Calculated results with some random noise added

Calculations on a single B atom replacing Si immediately neighbouring the Mg-on-Si substitution in 4H-SiC with approximate HSE06 (remark: B_Si–Mg_Si can rearrange into a lower defect) yield a CBM-referenced depth of ε(+1/0) of 2.77 eV.